# Estimates from a network trained on simulations for known or invented materials

| Compound | Symmetry | System | Theory | Surface energy σ [J m-2] |
|---|---|---|---|---|
| Nb6O | Fddd | (131) slab | ML-LDA | 2.48 |
| ordered KBr0.2Cl0.8 | R-3m | (10-17) slab | ML-r2SCAN | 0.20 |